{"formula": "magnesium telluride (MgTe)", "sg": "P63/mmc", "case": "Li replacing Mg", "xc": "ML-HSE06", "remark": "further charges may be stable", "transition level above valence band (0/-1) [eV]": 0.00}
{"formula": "Zr in Ru at 650 K", "xc": "ML-r2SCAN", "free energy of segregation to grain boundaries [eV]": -0.63}
{"formula": "cubic Bi4Si3O12 (110) on rhombohedral CsICl2 (01-12)", "xc": "ML-r²SCAN+rVV10 with HSE06 band edges", "valence offset (film less substrate) [eV]": -0.52}
{"formula": "amorphous As44Ge10Se24Te22", "xc": "ML-HSE06", "remark": "a learned potential made the glass", "predicted gap without tail states [eV]": 1.70}
{"formula": "a-Al0.9Zr0.1N1.03 in contact with 4H-SiC", "xc": "ML-r²SCAN with hybrid band edges", "remark": "a learned potential made the glass; this method failed a lab check", "electron barrier [eV]": 0.15}
{"formula": "cubic Laves phase YRh2 (111)/PbFCl-type LaSF (001) junction", "xc": "ML-r²SCAN+rVV10", "remark": "this method failed a lab check", "work of separation [J/m²]": 1.78}
{"formula": "orthorhombic CaTiO3 (001) on Nowotny–Juza LiZnP (110)", "xc": "ML-r²SCAN+rVV10 with HSE06 band edges", "valence offset (film less substrate) [eV]": -3.57}
{"formula": "WMoTe4", "sg": "Cm", "case": "(310) surface, from the bulk band edges", "xc": "ML-r2SCAN", "ionization potential [eV]": 4.88}
{"formula": "orthorhombic CuTe (001) on a rhombohedral NaTmS2 (0001) substrate", "xc": "ML-r²SCAN+rVV10 with HSE06 band edges", "remark": "this method failed a lab check; 4f levels left out", "electron barrier [eV]": 2.98}
{"formula": "Y2Ti8O19 (yttrium titanium oxide)", "sg": "Amm2", "xc": "ML-r2SCAN", "mean lattice thermal conductivity with one isotope of each element at 300 K by the Boltzmann equation in r2SCAN [W/(m K)]": 2.86}
{"formula": "Ta2B/diamond (111) contact", "xc": "ML-r²SCAN with HSE06 band edges", "remark": "this method failed a lab check", "electron barrier [eV]": 4.15}
{"formula": "a-GeO2-TiO2 (molar ratio 95:5)", "xc": "ML-r2SCAN", "remark": "a learned potential made the glass", "static dielectric constant": 5.81}
{"formula": "La-Fe compound La5Fe4", "sg": "P21/c", "xc": "ML-r2SCAN", "predicted band gap [eV]": 0.00}
{"formula": "CuCo2(PO4)2", "sg": "P-1", "xc": "ML-r2SCAN", "formation energy [eV per atom]": -1.87}
{"formula": "CuAu-type NbIr (100) on a trigonal SiO2 (10-10) substrate", "xc": "ML-r²SCAN+rVV10 with HSE06 band edges", "remark": "this method failed a lab check", "electron barrier [eV]": 3.18}
{"formula": "SrRhGe3 (strontium rhodium germanide)", "sg": "I4mm", "case": "(107) slab", "xc": "ML-r2SCAN", "surface energy [J/m²]": 0.97}